Rough figures, taken from calculations and perturbed at random

cubic CaF2, Na at a Ca site next to O substituting for F; approximate HSE06 (remark: the host may rearrange around Na_Ca–O_F(0); the host may rearrange around O_F(+1)); binding energy associated with Na_Ca(-1) + O_F(+1) → Na_Ca–O_F(0) 0.93 eV
β-Ga2O3, nearest-neighbour pair of the In_Ga substitutional defect and N at a site normally held by O; approximate HSE06 (remark: In_Ga–N_O(+5) can rearrange into a lower defect; the host may rearrange around In_Ga–N_O(+5); In_Ga–N_O(+5) may not be converged); complex binding energy, In_Ga(0) + N_O(+4) + h⁺ → In_Ga–N_O(+5) -1.47 eV
monoclinic ZrO2, Sr on the Zr site beside a F atom occupying an O site; approximate HSE06 (remark: the host may rearrange around F_O–Sr_Zr(+2); the host may rearrange around Sr_Zr(+2)); binding energy for E_F pinned at the host's own trapped hole's level 0.68 eV
C (Fd-3m), C_i-C_i pair; approximate HSE06; stabilization energy of the pair in C_i(-1) + C_i(0) → C_i–C_i(-1) 6.29 eV
alpha-GaN, C on Ga's site next to interstitial N; approximate HSE06; binding energy of the complex formed via C_Ga(+1) + N_i(0) → C_Ga–N_i(+1) 2.01 eV
monoclinic HfO2, Zr_Hf substitution beside Al on the Hf site; approximate HSE06 (remark: the host may rearrange around Al_Hf–Zr_Hf(+1); the host may rearrange around Al_Hf(+1)); binding energy of the complex formed via Al_Hf(+1) + Zr_Hf(0) → Al_Hf–Zr_Hf(+1) -0.34 eV
silicon, 1NN complex of Cl at an interstitial site with a single Te atom replacing Si; approximate HSE06; binding energy for Te_Si(0) + Cl_i(+1) → Te_Si–Cl_i(+1) 1.45 eV
corundum (Al2O3), complex of a C_O substitution and fluorine replacing an oxygen atom; approximate HSE06; binding energy (positive if they attract) (C_O(-2) + F_O(-1) → C_O–F_O(-3)) 0.49 eV
4H-SiC, P_C-V_Si complex; approximate HSE06 (remark: P_C–v_Si(0) can rearrange into a lower defect; P_C–v_Si can rearrange into a lower defect; v_Si can rearrange into a lower defect); binding energy of the 0 complex 2.72 eV
alpha-quartz SiO2, F_O substitutional defect and substitutional Sn on the Si site side by side; approximate HSE06; binding energy (attraction positive) for F_O(+1) + Sn_Si(0) → F_O–Sn_Si(+1) 0.92 eV
ZrSiO4 (I41/amd), substitutional nitrogen on the oxygen sublattice next to a vacancy on the oxygen site; approximate HSE06 (remark: N_O–v_O(+4) may not be converged); binding energy (attraction positive) for N_O(+2) + v_O(+2) → N_O–v_O(+4) -0.85 eV
crystalline InGaZnO4, with Ga and Zn ordered in rows, substitutional Sn on the Ga site paired with Zn at a site normally held by Ga at nearest-neighbour distance; approximate HSE06; binding energy (positive if they attract) (Sn_Ga(+1) + Zn_Ga(-1) → Sn_Ga–Zn_Ga(0)) 1.07 eV
argutite (GeO2), Ga on Ge's site next to interstitial H; approximate HSE06; binding energy for all-neutral constituents 4.72 eV
Hf0.5Zr0.5O2 in hafnia's polar orthorhombic form, with Hf and Zr in alternate (001) planes, V_Hf-H_i pair; approximate HSE06 (remark: v_Hf–H_i(-5) may not be converged; v_Hf can rearrange into a lower defect); complex binding energy with E_F at the conduction band's bottom 0.07 eV
beta-Si3N4, 1NN complex of Si substituting for N with substitutional O on the N site; approximate HSE06; complex binding energy with E_F at the valence band's top -1.34 eV
rock-salt MgO, V_Mg-V_O pair; approximate HSE06; binding energy (positive if they attract) (between neutral defects) 6.63 eV
BN (F-43m), C on B's site next to O on N's site; approximate HSE06; binding energy with pair and constituents neutral 3.35 eV
c-In2O3, Ga_In-Zn_In complex; approximate HSE06; stabilization energy of the pair in Ga_In(0) + Zn_In(0) → Ga_In–Zn_In(0) 0.25 eV
cubic InP (F-43m), nearest-neighbour pair of Mg at a site normally held by In and a single C atom replacing P; approximate HSE06; binding energy (positive if they attract) (Fermi level at the conduction band's bottom) -0.13 eV
zinc-blende GaP, vacancy of Ga next to a vacancy of P; approximate HSE06 (remark: v_Ga can rearrange into a lower defect; v_P can rearrange into a lower defect); binding energy (positive if they attract) (v_Ga(0) + v_P(+1) → v_Ga–v_P(+1)) 2.54 eV
wurtzite AlN (P63mc), Si_Al-V_Al pair; approximate HSE06 (remark: v_Al can rearrange into a lower defect); pair binding energy (Si_Al(+1) + v_Al(-3) → Si_Al–v_Al(-2)) 2.01 eV
diamond-cubic Ge (Fd-3m), B_Ge-N_Ge pair; approximate HSE06; binding energy for B_Ge(-1) + N_Ge(+1) → B_Ge–N_Ge(0) -0.27 eV
cuprite Cu2O, Cl_O-N_O pair; approximate HSE06 (remark: Cl_O–N_O can rearrange into a lower defect); binding energy (Fermi level at mid-gap) 1.2 eV
2H-WS2 (P63/mmc), nearest-neighbour pair of substitutional Mo on the W site and an empty W lattice site; approximate HSE06; pair binding energy for a Fermi level at the valence band's top -0.29 eV